Machine-learning estimates for known or invented materials (not simulated directly):

[ML-r2SCAN+rVV10 with HSE06 band edges] Pnnm FeP2(101) on I4/mmm Ba2ZnN2(001): valence band offset Ev(FeP2) − Ev(Ba2ZnN2) = -0.42 eV
[ML-r2SCAN+rVV10 with HSE06 band edges] BaS(100)/SrMg2N2(0001) heterojunction: valence band offset Ev(BaS) − Ev(SrMg2N2) = -1.38 eV
[ML-r2SCAN+rVV10 with HSE06 band edges] cubic C(111)/InP(110) heterojunction: valence band offset Ev(C) − Ev(InP) = -0.03 eV
[ML-r2SCAN+rVV10 with HSE06 band edges] BaMgF4(010)/CaCd2Sb2(0001) heterojunction: valence band offset Ev(BaMgF4) − Ev(CaCd2Sb2) = -6.53 eV
[ML-r2SCAN+rVV10 with HSE06 band edges] HgI2(001)/CaF2(110) heterojunction: valence band offset Ev(HgI2) − Ev(CaF2) = 2.71 eV
[ML-r2SCAN+rVV10 with HSE06 band edges] cubic CdS(110)/BeSe(100) heterojunction: valence band offset Ev(CdS) − Ev(BeSe) = -0.67 eV
[ML-r2SCAN+rVV10 with HSE06 band edges] Nd2O2Se(01-11)/hexagonal CdSe(10-10) heterojunction (remark: 4f levels left out): valence band offset Ev(Nd2O2Se) − Ev(CdSe) = 0.05 eV
[ML-r2SCAN+rVV10 with HSE06 band edges] LaN(100)/RbLaO2(10-14) heterojunction, lattice match 2: valence band offset Ev(LaN) − Ev(RbLaO2) = 2.32 eV
[ML-r2SCAN+rVV10 with HSE06 band edges] VFeSb(110)/Bi2MgO6(101) heterojunction: valence band offset Ev(VFeSb) − Ev(Bi2MgO6) = 1.29 eV
[ML-r2SCAN+rVV10 with HSE06 band edges] Ag2BaSnSe4(001)/KTbS2(0001) heterojunction (remark: 4f levels left out): valence band offset Ev(Ag2BaSnSe4) − Ev(KTbS2) = -0.39 eV
[ML-r2SCAN+rVV10 with HSE06 band edges] cubic GeTe(100)/BeTe(110) heterojunction: valence band offset Ev(GeTe) − Ev(BeTe) = 0.87 eV
[ML-r2SCAN+rVV10 with HSE06 band edges] TiNiSn(100)/NdRhO3(001) heterojunction (remark: 4f levels left out): valence band offset Ev(TiNiSn) − Ev(NdRhO3) = 0.83 eV
[ML-r2SCAN+rVV10 with HSE06 band edges] P6322 BaAl2O4(0001) on F-43m ScNiBi(100): valence band offset Ev(BaAl2O4) − Ev(ScNiBi) = -4.46 eV
[ML-r2SCAN+rVV10 with HSE06 band edges] Ba2ZnO3(001)/GaAs(100) heterojunction, lattice match 2: valence band offset Ev(Ba2ZnO3) − Ev(GaAs) = -2.67 eV
[ML-r2SCAN+rVV10 with HSE06 band edges] K2S(110)/BaNiO3(11-20) heterojunction, lattice match 2: valence band offset Ev(K2S) − Ev(BaNiO3) = 1.52 eV
[ML-r2SCAN+rVV10 with HSE06 band edges] Li2CeN2(0001)/SrSi6N8(100) heterojunction: valence band offset Ev(Li2CeN2) − Ev(SrSi6N8) = 0.84 eV
[ML-r2SCAN+rVV10 with HSE06 band edges] rhombohedral CuAlO2(01-12)/Si(100) heterojunction: valence band offset Ev(CuAlO2) − Ev(Si) = -1.54 eV
[ML-r2SCAN+rVV10 with HSE06 band edges] I41/amd In2S3(001) on Pnma LaScO3(001): valence band offset Ev(In2S3) − Ev(LaScO3) = 0.84 eV
[ML-r2SCAN+rVV10 with HSE06 band edges] Pm-3m SrTiO3(100) on P4/nmm LaSF(001), fit 2: valence band offset Ev(SrTiO3) − Ev(LaSF) = 0.19 eV
[ML-r2SCAN+rVV10 with HSE06 band edges] Cu2ZnSiS4(010)/Na2S(110) heterojunction: valence band offset Ev(Cu2ZnSiS4) − Ev(Na2S) = 0.93 eV
[ML-r2SCAN+rVV10 with HSE06 band edges] Mg2PN3(100)/Mg2GeO4(110) heterojunction: valence band offset Ev(Mg2PN3) − Ev(Mg2GeO4) = 2.83 eV
[ML-r2SCAN+rVV10 with HSE06 band edges] CaWO4(001)/Sb2TeSe2(0001) heterojunction: valence band offset Ev(CaWO4) − Ev(Sb2TeSe2) = -3.52 eV
[ML-r2SCAN+rVV10 with HSE06 band edges] rhombohedral InSe(0001)/PbTi3O7(001) heterojunction, lattice match 2: valence band offset Ev(InSe) − Ev(PbTi3O7) = 1.11 eV
[ML-r2SCAN+rVV10 with HSE06 band edges] KLaTe2(10-11)/HfSiO4(110) heterojunction: valence band offset Ev(KLaTe2) − Ev(HfSiO4) = 4.27 eV
[ML-r2SCAN+rVV10 with HSE06 band edges] BaBr2(001)/BaNb2O6(001) heterojunction, lattice match 2: valence band offset Ev(BaBr2) − Ev(BaNb2O6) = 1.03 eV
[ML-r2SCAN+rVV10 with HSE06 band edges] BaZrO3(110)/GdScO3(100) heterojunction (remark: 4f levels left out): valence band offset Ev(BaZrO3) − Ev(GdScO3) = -0.04 eV
[ML-r2SCAN+rVV10 with HSE06 band edges] RbDyS2(10-14)/Bi2Te2S(0001) heterojunction (remark: 4f levels left out): valence band offset Ev(RbDyS2) − Ev(Bi2Te2S) = -0.02 eV
[ML-r2SCAN+rVV10 with HSE06 band edges] K2PdCl6(111)/P(010) heterojunction: valence band offset Ev(K2PdCl6) − Ev(P) = -2.04 eV
[ML-r2SCAN+rVV10 with HSE06 band edges] Ba4As2O(110)/RbCaF3(100) heterojunction: valence band offset Ev(Ba4As2O) − Ev(RbCaF3) = 6.26 eV
[ML-r2SCAN+rVV10 with HSE06 band edges] Mg4Nb2O9(0001)/GaAsO4(0001) heterojunction: valence band offset Ev(Mg4Nb2O9) − Ev(GaAsO4) = 0.68 eV
[ML-r2SCAN+rVV10 with HSE06 band edges] ZnTe(111)B/Bi2Te2S(0001) heterojunction: valence band offset Ev(ZnTe) − Ev(Bi2Te2S) = 0.85 eV
[ML-r2SCAN+rVV10 with HSE06 band edges] Bi2Te2S(0001)/AlAs(110) heterojunction: valence band offset Ev(Bi2Te2S) − Ev(AlAs) = 0.03 eV